In₅Cu₂Si (Pbam) was studied in ML-r2SCAN, where its light transmittance τv of a 10 nm layer equals 13.8 %.

Within ML-r2SCAN, SrCa₂Pt₂ (Cmc2₁) is found to have a light transmittance τv of a 10 nm layer of 43.3 %.

Within ML-r2SCAN, V₂Si₃BiPd₅Pt₁₂ (I4/mmm) is found to have a light transmittance τv of a 10 nm layer of 16.6 %.

Within ML-r2SCAN, Tl₄Pd₁₃S₁₂ (P-3m1) is found to have a light transmittance τv of a 10 nm layer of 34.8 %.

CuIn₅Ba (P4/mmm) was studied in ML-r2SCAN, where its light transmittance τv of a 10 nm layer equals 22.6 %.

Ca₂Au₄InGe₃ (P-4m2) was studied in ML-r2SCAN, where its light transmittance τv of a 10 nm layer equals 34.2 %.

Within ML-r2SCAN, K₂Sr₂Hg₇IrPd₂ (Immm) is found to have a light transmittance τv of a 10 nm layer of 35.1 %.

Within ML-r2SCAN, Zr₂Pd₉In (P4/mmm) is found to have a light transmittance τv of a 10 nm layer of 10.1 %.

Within ML-r2SCAN, Hf₂ZnCu₆ (C2/m) is found to have a light transmittance τv of a 10 nm layer of 28.1 %.

La4AsP3 (Cmmm) was studied in ML-r2SCAN, where its light transmittance τv of a 10 nm layer equals 47.6 %.

Zr₄NiSn (P4/mcc) was studied in ML-r2SCAN, where its light transmittance τv of a 10 nm layer equals 25.5 %.

Within ML-r2SCAN, Ca₂Ir₃Au₉ (Cmcm) is found to have a light transmittance τv of a 10 nm layer of 25.5 %.

Within ML-r2SCAN, Mn11GaCoRh2 (R3m) is found to have a light transmittance τv of a 10 nm layer of 19.6 %.

Within ML-r2SCAN, AuMg₆V₆ (Immm) is found to have a light transmittance τv of a 10 nm layer of 19.5 %.

SrZn₁₀Fe₂Pd₈ (P4₂/mmc) was studied in ML-r2SCAN, where its light transmittance τv of a 10 nm layer equals 27.6 %.

Within ML-r2SCAN, V₃S₄ (P6₃/m) is found to have a light transmittance τv of a 10 nm layer of 44.3 %.